Estimates from a network trained on simulations.

crystal & space group & method & remark & result \\
\hline
Be$_{2}$AcSmO$_{5}$ & Cc & ML-r2SCAN meta-GGA & - & conduction-band effective mass 1.1 mₑ \\
a-Si$_{17}$Sb$_{15}$Te$_{58}$Se$_{10}$ & - & ML-r2SCAN+D3 & a learned potential made the glass & E$_{form}$ 0.0 eV per atom \\
In0.4375Ga0.5625As0.5625P0.4375/In0.3125Al0.25Ga0.4375As0.25P0.75 on In0.625Al0.375As(001) & - & ML-HSE06 with spin–orbit coupling & this method failed a lab check & CBO (second layer − the first layer) 0.4 eV \\
amorphous Co43Zr40Nb17 oxide & - & ML-r2SCAN+rVV10 & a learned potential made the glass & Young's modulus 112 GPa \\
cubic MgS(100)/tetragonal LaSF(001) junction & - & ML-r2SCAN+rVV10 & this method failed a lab check & interfacial work of separation 0.8 J/m^2 \\
amorphous Al58Si20Mo12B10 oxide & - & ML-r2SCAN with HSE06's shift & a learned potential made the glass; this method failed a lab check & predicted E$_{Tauc}$ 4.2 eV \\
Sn$_{4}$Y$_{5}$B & P4/mmm & ML-r2SCAN meta-GGA & - & intraband plasma frequency 3.7 eV \\
NaKBr$_{2}$ & R$\bar{3}$m & ML-r2SCAN+rVV10 & - & predicted bandgap energy 4.9 eV \\